ML estimates for materials that may not exist (not simulated directly):

ML-r2SCAN+rVV10 with HSE06 band edges run on MoSeS (P-6m2), Ge on Mo's site (remark: further charges may be stable) finished: transition level above valence band (+1/0) = 0.13 eV
ML-r²SCAN run on ordered TiSn1.5Si0.5 (C2221) (remark: without LO-TO splitting) finished: highest zone-center phonon = 334 cm-1
ML-HSE run on WMoO6 (R3m) finished: estimated band gap = 3.32 eV
ML-PBEsol + SOC run on Zr3Mn (Cmcm) finished: resistivity at 300 K = 131 μΩ cm
ML-r2SCAN on a learned potential's paths run on DyMoO4F (C2/m), F migration by the vacancy mechanism, charge: -1, path: the easiest finished: migration barrier = 0.89 eV
ML-r2SCAN+rVV10 with HSE06 band edges run on cubic SrTiO3(110) on orthorhombic Ag2GeS3(100) finished: valence offset (film less substrate) = -1.31 eV
ML-HSE06 + SOC run on Si0.6875Ge0.25Sn0.0625–InxGa1−xP (x = 0.5) heterointerface grown on Si(001) (remark: this method failed a lab check) finished: electron barrier from the first layer into the second = 0.32 eV
ML-r²SCAN run on TaC on diamond(111) finished: interface energy = 3.89 J/m²
ML-r²SCAN run on NiCd2O3 (Cmc21), neutral vacant oxygen site, oxygen chemical potential at its upper limit finished: formation energy = 2.59 eV
ML-r²SCAN run on LiSbTe2 (R-3) finished: shear modulus = 14.1 GPa
ML-r²SCAN run on V4Ir5Zn (P4/mmm) finished: bulk modulus = 265 GPa
ML-r2SCAN+U run on Ge2LaFeO6 (Fm-3m) finished: electron effective mass = 2.04 m_e
ML-r2SCAN with HSE06 band edges run on CaIn4Te7 (Pmn21), vacant tellurium site (remark: further charges may be stable) finished: transition level above valence band (0/-1) = 1.45 eV
ML-r2SCAN+D3 run on a-As79Ge21 (remark: a learned potential made the glass) finished: formation energy = -0.02 eV/atom
ML-r²SCAN run on terbium phosphate (P21/c), neutral vacant terbium site, terbium chemical potential at its upper limit finished: formation energy = 16.04 eV
ML-r2SCAN+rVV10 with HSE06 band edges run on Fm-3m PrH2(110) on F-43m GaP(110) (remark: this method failed a lab check; 4f levels left out) finished: electron barrier = 1.04 eV
ML-r2SCAN+rVV10 run on Rb2CdGeCl6 (Fm-3m) finished: electron effective mass = 0.34 m_e
ML-r2SCAN with hybrid band edges run on GaN channel with an amorphous Ga0.7La0.3O1.5 dielectric (remark: a learned potential made the glass; this method failed a lab check) finished: electron barrier = 0.96 eV
ML-r²SCAN run on CoAu7Cu (Pmmn) finished: estimated band gap = 0.00 eV
ML-r2SCAN+D4 run on CrSi3Te2C2S (P21/c) finished: mean lattice thermal conductivity with one isotope of each element at 300 K by the Boltzmann equation in r2SCAN = 25.8 W/(m K)
ML-r²SCAN run on Pt3Ru(211) surface (Pm-3n) finished: surface energy = 1.98 J/m2
ML-r2SCAN+rVV10 run on Rb3TiNb3Sn2S22 (P1) finished: hole mass = 6.4 m_e
ML-r²SCAN run on Hf2Bi3Au4 (C2/m) finished: plasma frequency = 3.52 eV
ML-r2SCAN with HSE06 band edges run on Y3Au2/6H-SiC(000-1) Schottky contact (remark: this method failed a lab check) finished: electron barrier = 1.47 eV